Estimated by a model fitted to DFT

Calculations on trigonal MgAl2C2(0001)/hexagonal InGaO3(0001) with estimated r2SCAN+rVV10 yield a work of interfacial separation of 1.53 J/m^2.
Calculations on α-Ti3SiC2(0001)/cubic ScB12(110) with estimated r2SCAN+rVV10 yield a work of interfacial separation of 5.8 J/m^2.
Calculations on Pm-3m LaZn(100) on I4/mmm TiAl3(101) with estimated r2SCAN+rVV10 yield a work of interfacial separation of 2.96 J/m^2.
With estimated r2SCAN+rVV10, we obtain for tetragonal Ti5Te4(110)/trigonal La2O3(01-11) (remark: this method failed a lab check: work of separation) a work of interfacial separation of 1.41 J/m^2.
Calculations on Fm-3m LaSe(100) on I4/mmm OsAl2(001) with estimated r2SCAN+rVV10 (remark: this method failed a lab check: work of separation) yield a work of interfacial separation of 1.66 J/m^2.
Calculations on the CoAl(110)/YB-terminated YB2(11−21) interface with estimated r2SCAN+rVV10 (remark: this method has passed no lab check, and failed one on pairs that react) yield a work of separation (WoS) of 3.39 J/m^2.
Calculations on bcc Na(110)/hexagonal InGaO3(10-10) with estimated r2SCAN+rVV10 (remark: this method failed a lab check: work of separation) yield a work of interfacial separation of 1.5 J/m^2.
With estimated r2SCAN+rVV10, we obtain for Fm-3m ScSb(100) on Pm-3m PrB6(111) a work of interfacial separation of 1.02 J/m^2.
Calculations on hexagonal AlB2(10-12)/cubic RbH(110) with estimated r2SCAN+rVV10 (remark: this method failed a lab check: work of separation) yield a work of interfacial separation of 0.62 J/m^2.
With estimated r2SCAN+rVV10, we obtain for cubic ZrMo2(100)/orthorhombic Rh2O3(100) (remark: this method failed a lab check: work of separation) a work of interfacial separation of 4.99 J/m^2.
Calculations on I-42d CuAlS2(101) on P63/m Ba4Ta2O9(0001) with estimated r2SCAN+rVV10 yield a work of interfacial separation of 0.65 J/m^2.
Calculations on orthorhombic MoP2(010)/trigonal CaSb2O6(11-20) with estimated r2SCAN+rVV10 (remark: this method failed a lab check: work of separation) yield a work of interfacial separation of 2.42 J/m^2.
With estimated r2SCAN+rVV10, we obtain for D03 Fe3Si(111)/cubic K2PtCl6(110) (remark: this method failed a lab check: work of separation) a work of interfacial separation of 1.56 J/m^2.
Calculations on Pm-3m Ca3SnO(110) on P42/mmc PtS(101) with estimated r2SCAN+rVV10 yield a work of interfacial separation of 1.75 J/m^2.
With estimated r2SCAN+rVV10, we obtain for tetragonal Ta5Si3(110)/cubic Fe(110) a work of interfacial separation of 4.42 J/m^2.
Calculations on the AgMg(110)/Ta2O5(110) interface with estimated r2SCAN+rVV10 (remark: this method failed a lab check: a work of adhesion's change between two substrates) yield a work of separation (WoS) of 1.32 J/m^2.